Estimated by a model fitted to DFT

Task: estimate the ML-predicted HSE06 result for As substituting for O paired with Al substituting for Hf (AsO–AlHf) in monoclinic hafnium(IV) oxide.
Answer: Eb for Al(Hf)⁻ + As(O)⁻ ⇌ (Al(Hf)–As(O))²⁻ (positive means attraction) 0.72 eV

Task: estimate the estimated HSE06 result for interstitial Fe paired with Sc substituting for Zr (Feᵢ–Sc(Zr)) in monoclinic zirconium(IV) oxide.
Answer: Eb for Sc(Zr)⁰ + Feᵢ³⁺ ⇌ (Sc(Zr)–Feᵢ)³⁺ (positive means attraction) 0.65 eV

Task: estimate the ML-HSE06 result for Te substituting for N paired with Sc substituting for Al (TeN–ScAl) in 2H-aluminium nitride.
Answer: Eb for EF at the CBM (positive means attraction) 0.6 eV

Q: What does ML-predicted HSE06 give for a missing N atom paired with Ge substituting for B (VN–GeB) in h-boron nitride in P6₃/mmc?
A: The Eb for Ge(B)⁺ + v(N)⁰ ⇌ (Ge(B)–v(N))⁺ (positive means attraction) is 3.47 eV.

Q: What does ML-HSE06 give for P on Ga's site next to Zn on Ga's site in zinc-blende GaAs in F-43m?
A: The Eb for neutral pair from neutral constituents (positive means attraction) is 1.25 eV.

Q: What does ML-predicted HSE06 give for N substituting for O paired with Lu substituting for Al (NO–LuAl) in theta-aluminum(III) oxide?
A: The Eb for neutral pair from neutral constituents (positive means attraction) is -0.09 eV.

Q: What does surrogate HSE06 give for Ca on Sn's site next to interstitial N in rutile SnO2 in P42/mnm?
A: The Eb for Ca(Sn)⁰ + Nᵢ³⁺ ⇌ (Ca(Sn)–Nᵢ)³⁺ (positive means attraction) is 1.95 eV.

Q: What does estimated HSE06 give for Br on C's site next to a vacancy of C in 4H-SiC in P63mc?
A: The Eb for Br(C)³⁺ + v(C)⁰ ⇌ (Br(C)–v(C))³⁺ (positive means attraction) is 1.52 eV.

Task: estimate the ML-HSE06 result for Li substituting for Ga paired with As substituting for In (LiGa–AsIn) in indium gallium zinc oxide in P2/m (an ordered alloy).
Answer: Eb for As(In)²⁺ + Li(Ga)²⁻ ⇌ (As(In)–Li(Ga))⁰ (positive means attraction) 1.5 eV

Task: estimate the estimated HSE06 result for a substitutional Zn atom paired with a substitutional Ru atom (ZnGe–RuGe) in diamond-cubic germanium.
Answer: Eb for EF at the CBM (positive means attraction) 0.77 eV

Task: estimate the ML-HSE06 result for interstitial Cu paired with Na substituting for Ca (Cuᵢ–Na(Ca)) in calcium difluoride in Fm3̄m.
Answer: Eb for Na(Ca)⁰ + Cuᵢ²⁺ ⇌ (Na(Ca)–Cuᵢ)²⁺ (positive means attraction) 1.47 eV

Task: estimate the surrogate HSE06 result for interstitial Cl paired with a substitutional Sn atom (Clᵢ–Sn(C)) in carbon in Fd3̄m.
Answer: Eb for Sn(C)⁰ + Clᵢ⁺ ⇌ (Sn(C)–Clᵢ)⁺ (positive means attraction) 0.47 eV

Q: What does ML-predicted HSE06 give for S substituting for O paired with F substituting for O (SO–FO) in alpha-quartz silicon(IV) oxide?
A: The Eb for F(O)⁺ + S(O)⁺ ⇌ (F(O)–S(O))²⁺ (positive means attraction) is -0.47 eV.

Q: What does surrogate HSE06 give for interstitial Mn paired with interstitial Cu (Mnᵢ–Cuᵢ) in diamond cubic elemental silicon?
A: The Eb for EF at the CBM (positive means attraction) is 0.87 eV.

Q: What does ML-HSE06 give for Ta on Mo's site next to W on Mo's site in 2H-MoS2 in P63/mmc?
A: The Eb for EF at midgap (positive means attraction) is -0.13 eV.

Task: estimate the ML-predicted HSE06 result for a missing O atom paired with Nb substituting for Be (VO–NbBe) in wurtzite beryllium monoxide.
Answer: Eb for Nb(Be)³⁺ + v(O)²⁺ ⇌ (Nb(Be)–v(O))⁵⁺ (positive means attraction) -3.02 eV